# ML estimates for materials that may not exist (not first-principles results)

We ran ML-r2SCAN meta-GGA on Y$_2$NiIrGa (Imm2) and found that its imaginary part of the interband dielectric function at 0.5 eV is 59. We ran ML-r2SCAN meta-GGA on V$_6$WRu (Amm2) and found that its imaginary part of the interband dielectric function at 0.5 eV is 88. We ran ML-r2SCAN meta-GGA on ZrMo2Si4 (Immm) and found that its imaginary part of the interband dielectric function at 0.5 eV is 56. We ran ML-r2SCAN meta-GGA on CoZr4O (C2/c) and found that its imaginary part of the interband dielectric function at 0.5 eV is 73. When Pt2SiB (I4/mmm) is calculated with ML-r2SCAN meta-GGA, the imaginary part of the interband dielectric function at 0.5 eV is 14. When Ba$_3$Mg (P4/mmm) is calculated with ML-r2SCAN meta-GGA, the imaginary part of the interband dielectric function at 0.5 eV is 44. We ran ML-r2SCAN meta-GGA on LaAg$_5$In$_2$ (R$\bar{3}$m) and found that its imaginary part of the interband dielectric function at 0.5 eV is 87. We ran ML-r2SCAN meta-GGA on La$_3$MgAl$_8$ (R3m) and found that its imaginary part of the interband dielectric function at 0.5 eV is 102. We ran ML-r2SCAN meta-GGA on La$_2$O$_3$MgSn$_4$ (P$\bar{4}$m2) and found that its imaginary part of the interband dielectric function at 0.5 eV is 16. We ran ML-r2SCAN meta-GGA on Y$_2$Ge$_3$ (C222$_1$) and found that its imaginary part of the interband dielectric function at 0.5 eV is 52. We ran ML-r2SCAN meta-GGA on Y$_3$RhPt$_2$Al$_2$Sn (Amm2) and found that its imaginary part of the interband dielectric function at 0.5 eV is 51. We ran ML-r2SCAN meta-GGA on Ba$_3$PdSn$_3$ (C2/m) and found that its imaginary part of the interband dielectric function at 0.5 eV is 21. We ran ML-r2SCAN+rVV10 on SnTiSe$_2$S (P4/mmm) and found that its imaginary part of the interband dielectric function at 0.5 eV is 20. We ran ML-r2SCAN meta-GGA on La$_7$Y$_2$Ga$_{40}$Cu$_{10}$ (Cmmm) and found that its imaginary part of the interband dielectric function at 0.5 eV is 86. When TaFe$_2$Au (Fm$\bar{3}$m) is calculated with ML-r2SCAN meta-GGA, the imaginary part of the interband dielectric function at 0.5 eV is 59. When Mg$_5$Ni$_2$Ga$_5$ (C2/m) is calculated with ML-r2SCAN meta-GGA, the imaginary part of the interband dielectric function at 0.5 eV is 97. When SrNiRh$_6$ (P4/mmm) is calculated with ML-r2SCAN meta-GGA, the imaginary part of the interband dielectric function at 0.5 eV is 129. We ran ML-r2SCAN meta-GGA on ZnCo$_2$Pt (P4/mmm) and found that its imaginary part of the interband dielectric function at 0.5 eV is 60. When LaCuGa$_4$ (Cmcm) is calculated with ML-r2SCAN meta-GGA, the imaginary part of the interband dielectric function at 0.5 eV is 106. When La$_4$GeS$_3$ (R$\bar{3}$m) is calculated with ML-r2SCAN+rVV10, the imaginary part of the interband dielectric function at 0.5 eV is 25. We ran ML-r2SCAN meta-GGA on PtLi7 (Fm-3m) and found that its imaginary part of the interband dielectric function at 0.5 eV is 63. We ran ML-r2SCAN+rVV10 on Ni$_3$Ge$_2$Bi$_2$ (Immm) and found that its imaginary part of the interband dielectric function at 0.5 eV is 72. When Ca$_2$Pd$_5$Al$_2$Mg (P4/mbm) is calculated with ML-r2SCAN meta-GGA, the imaginary part of the interband dielectric function at 0.5 eV is 86. When TiMnInSi (F$\bar{4}$3m) is calculated with ML-r2SCAN meta-GGA, the imaginary part of the interband dielectric function at 0.5 eV is 45.